Surrogate-model predictions

Task: estimate the ML-predicted HSE06 result for the P–F complex (P(In)–F(P)) in cubic indium monophosphide (F-43m) (remark: shallow levels aren't counted).
Answer: donor level (+/0) above Ev 1.02 eV

Task: estimate the surrogate HSE06 result for the Sc–In complex (Sc(Si)–In(Si)) in 4H-carborundum.
Answer: complex binding energy for In(Si)[0] + Sc(Si)[0] -> (In(Si)–Sc(Si))[0] (positive if bound) 0.17 eV

Task: estimate the ML-estimated HSE06 result for the Co–S complex (Co(i)–S(Si)) in diamond cubic elemental silicon.
Answer: complex binding energy for S(Si)[0] + Co(i)[+] -> (S(Si)–Co(i))[+] (positive if bound) 0.9 eV

Task: estimate the ML-estimated HSE06 result for the Li–Ta complex (Li(i)–Ta(Zr)) in monoclinic zirconium(IV) oxide.
Answer: complex binding energy for Ta(Zr)[0] + Li(i)[-] -> (Ta(Zr)–Li(i))[-] (positive if bound) 0.29 eV

Task: estimate the surrogate HSE06 result for Sc on Al's site next to Sr on Al's site in zinc-blende AlAs (F-43m) (remark: shallow levels aren't counted).
Answer: donor level (+/0) above Ev 0.31 eV

Task: estimate the ML-r2SCAN result for As(i) diffusion in α-quartz silicon(IV) oxide (P3221) (3+ charge state).
Answer: migration barrier 0.53 eV

Q: What does ML-predicted r2SCAN give for W migration by the interstitial mechanism in LaAlO3 (R-3c) (rhombohedral, charge +3)?
A: The migration barrier is 2.13 eV.

Task: estimate the surrogate HSE06 result for the Mg–Ge complex (Mg(Ti)–Ge(Sr)) in tetragonal strontium titanium trioxide.
Answer: complex binding energy for neutral defects (positive if bound) 3.58 eV

Task: estimate the ML-estimated HSE06 result for the vacancy–Si complex (Va(N)–Si(N)) in orthorhombic disilicon dinitride oxide (Cmc21).
Answer: complex binding energy for Si(N)[0] + Va(N)[+] -> (Si(N)–Va(N))[+] (positive if bound) 0.81 eV

Q: What does ML-HSE06 give for the H–As complex (H(i)–As(Ga)) in wurtzite gallium mononitride (remark: shallow levels aren't counted)?
A: The transition level (+/-) above Ev is 3.19 eV.

Task: estimate the estimated r2SCAN result for W migration by the interstitial mechanism in InGaAs2 (P-4m2) (ordered zinc-blende, charge +2).
Answer: migration barrier 0.95 eV

Task: estimate the surrogate HSE06 result for the Mn–P complex (Mn(i)–P(C)) in cubic diamond (carbon).
Answer: complex binding energy for P(C)[+] + Mn(i)[2+] -> (P(C)–Mn(i))[3+] (positive if bound) -1.82 eV

Q: What does ML-predicted HSE06 give for Ga on W's site next to Mn on W's site in 2H-WS2 (P63/mmc)?
A: The complex binding energy for neutral defects (positive if bound) is 0.82 eV.

Q: What does ML-estimated HSE06 give for the Te–Ta complex (Te(O)–Ta(Zn)) in B4 zinc monoxide?
A: The complex binding energy for neutral defects (positive if bound) is 0.23 eV.

Q: What does ML-r2SCAN give for Bi(i) diffusion in rutile titanium(IV) oxide (P42/mnm) (5+ charge state)?
A: The migration barrier is 1.75 eV.

Q: What does estimated HSE06 give for the Zn–Li complex (Zn(Ga)–Li(Ga)) in ZB gallium monoarsenide?
A: The complex binding energy for Li(Ga)[0] + Zn(Ga)[-] + h⁺ -> (Li(Ga)–Zn(Ga))[0] (positive if bound) is 0.22 eV.